Hg2SbTeAs2Se5 (#186) was studied in ML-r2SCAN+rVV10, where its ε′(633 nm) equals 17.8. ScMgZrGe (#99) was studied in ML-r²SCAN, where its ε′(633 nm) equals 2.1. Ba2Ag3Rh4Al (#115) was studied in ML-r²SCAN, where its ε′(633 nm) equals -2.9. K4IrH6 (R-3c) was studied in ML-r2SCAN+rVV10, where its ε′(633 nm) equals 1.2. Bi3Mn2N6 (I4/mmm) was studied in ML-r²SCAN, where its ε′(633 nm) equals 6.0. Within ML-r²SCAN, Ba3Sr2Ca4La2 (#156) is found to have an ε′(633 nm) of -7.2. Within ML-r²SCAN, Hf6Mg23As (#225) is found to have an ε′(633 nm) of -10.5. Ca5PtSi2 (I4/mcm) was studied in ML-r²SCAN, where its ε′(633 nm) equals 4.7. Within ML-r²SCAN, Ir2RuIn (#123) is found to have an ε′(633 nm) of -10.4. LaRhGa2 (#65) was studied in ML-r²SCAN, where its ε′(633 nm) equals -2.8. Cs2La2S3 (#187) was studied in ML-r2SCAN+rVV10, where its ε′(633 nm) equals 1.2. Within ML-r2SCAN+rVV10, Ca4AgSb (#63) is found to have an ε′(633 nm) of -0.6. Within ML-r²SCAN, Zr2NiZn (#123) is found to have an ε′(633 nm) of 0.5. Within ML-r²SCAN, ScNbRu2 (#123) is found to have an ε′(633 nm) of 13.4. Mg2Ir2Si (C2/c) was studied in ML-r²SCAN, where its ε′(633 nm) equals 4.7. Within ML-r²SCAN, Ni2GeS (#38) is found to have an ε′(633 nm) of 0.7. Within ML-r²SCAN, La2Ag2Ge2Pd5 (#25) is found to have an ε′(633 nm) of -2.2. Within ML-r²SCAN, SrLa2GeN (P4/mmm) is found to have an ε′(633 nm) of 6.5. CaMgAl22Co8 (#10) was studied in ML-r²SCAN, where its ε′(633 nm) equals 8.0. Mg4Cu5In (#123) was studied in ML-r²SCAN, where its ε′(633 nm) equals -18.3. Within ML-r²SCAN, TaNb3Mo56W4 (#35) is found to have an ε′(633 nm) of 1.1. Within ML-r²SCAN, Sc6PtAg5 (#65) is found to have an ε′(633 nm) of -3.1. Within ML-r²SCAN, CrRh3Zn2 (P4/mmm) is found to have an ε′(633 nm) of -3.5. Ga2Sb2Te5 (#12) was studied in ML-r²SCAN, where its ε′(633 nm) equals 8.6. Within ML-r²SCAN, CaAu8Zn4 (I4/mmm) is found to have an ε′(633 nm) of -19.9. La4Pd3N (R-3m) was studied in ML-r²SCAN, where its ε′(633 nm) equals 4.8. Within ML-r²SCAN, Ca2HfRh4Ge3 (P-4m2) is found to have an ε′(633 nm) of 1.5. Zr3ZnPd2 (#71) was studied in ML-r²SCAN, where its ε′(633 nm) equals -5.2. Within ML-r²SCAN, Ti6Nb5Ni2Mo6Pt12 (#139) is found to have an ε′(633 nm) of 2.3. Within ML-r2SCAN+rVV10, YbO (#225) is found to have an ε′(633 nm) of -0.2. Sr3ZrSn4Au2 (C2/m) was studied in ML-r²SCAN, where its ε′(633 nm) equals 3.8. Within ML-r²SCAN, Mn (#225) is found to have an ε′(633 nm) of 1.2.